According to ML-HSE06, the (10-12) hexagonal calcium cyanamide surface (space group No. 194) (from the bulk band edges) has a VBM depth below vacuum of 5.52 eV.
At the ML-RPBE level, the (10-3) monoclinic lanthanum niobate surface (space group No. 14) shows a RPBE ΔE_ads(*C) of 4.68 eV.